Rough figures, taken from calculations and perturbed at random

Si (space group Fd-3m), Cu(i) carrying total charge 0, diamond-cubic, unpaired electrons: 1 / approximate HSE06 (remark: At the lowest form or the saddle a carrier is only weakly bound, and spreads over much of the supercell) / hopping barrier for long-range diffusion (in all three dimensions): 0.51 eV
rutile GeO2, S_O + V_O complex, q = 0 / approximate r2SCAN / migration enthalpy (in all three dimensions): 3.99 eV
zinc-blende InP, interstitial Na atom [+1] / approximate HSE06 / rate-limiting migration barrier (in all three dimensions): 1.16 eV
La2O3, 0 state of Ar(i), hexagonal / approximate r2SCAN / migration barrier (within the (0 0 1) plane): 0.95 eV